Read every value below as a machine-learned estimate of what the stated method would give, not as a calculation or measurement. Some random noise has been added.

In this work, the segregation energy for substitutional B on the Si site at the interface between amorphous Zr0.9Y0.1O1.95 and Si(001) (remark: an idealized interface; a learned potential made the glass) at the ML-predicted r2SCAN level is about -0.4 eV.
ML-predicted r2SCAN predicts the segregation energy (minimum dopant energy over interface sites minus its energy within the semiconductor) for substitutional Se at the buried interface of amorphous Al2Hf2O7-covered Si(001) (remark: an idealized interface; a learned potential made the glass) to be -0.7 eV.
Here the binding energy for one Na atom in an interstitial position and the Mo_i defect in adjacent positions in the Si lattice (remark: all defects neutral) is given by ML-predicted HSE06 as about 0.71 eV.
ML-predicted HSE06 binding energy (neutral pair relative to its separate neutral parts, positive if bound) for a single Ni interstitial next to Y occupying one Si site in SiGe (F-43m): 1.7 eV.
Here the work of separation after relaxation for Rh(111) on Li2CO3(001) (zabuyelite structure) with 4.9e14 atoms/cm² of F where the two meet (remark: not checked against measurements) is given by ML-predicted r2SCAN as 0.2 J/m2.
We report the ML-predicted r2SCAN+rVV10 interfacial work of separation for the AgMg(110)/bixbyite-type In2O3(110) junction incorporating S at a dose of 3.4e14 cm^-2 (remark: this method failed a lab check: a work of adhesion's change between two substrates) as about 1.68 J/m².
Within ML-predicted r2SCAN, the relaxed adhesion energy (work per area to split the interface, minimized over which surface keeps the impurity) for the W(110)/SiO2(101) (α-cristobalite structure) interface with Cl at a dose of 3.7e14 cm^-2 (remark: not checked against measurements) comes to 0.1 J/m2.
The ML-predicted r2SCAN data give the interface segregation energy (lowest-energy interface site minus semiconductor bulk site) for the Bi_Si substitutional defect sitting between the K film and the Si(111) surface (remark: an idealized interface) as -2.42 eV.
For reference, the ML-predicted r2SCAN best-site segregation energy for one Pt atom in an interstitial position at an interface site in the amorphous Ta0.7Ga0.3O2.2/Si(001) stack (remark: an idealized interface; a learned potential made the glass) is -1.6 eV.
